Approximate values from a learned model (not simulated directly).

compound  symmetry  method  remark  predicted band gap [eV]
trigonal F₉Hf₇NO₁₁  P3c1  ML-HSE06  -  3.92
monoclinic Cl₄IrLi₂O₉Si₄  P2/m  ML-GW (G0W0 from HSE06)  -  4.11
monoclinic ClCoSe  C2/m  ML-HSEsol  -  2.10
monoclinic Co₃MgO₁₃P₃  P2₁  ML-HSE06  -  2.46
triclinic Cu₂DyLuO₄  P1̄  an ML model of an optimally tuned hybrid with spin-orbit coupling  4f levels left out  4.18
Ba3Cd2(BO3)3Cl  C2221  ML-DD-r2SCANH with spin-orbit coupling  -  5.98
trigonal CaInP  P3m1  ML-HSE06  -  0.80
Ca5TiN4F2  P1  ML-DD-r2SCANH with spin-orbit coupling  -  3.77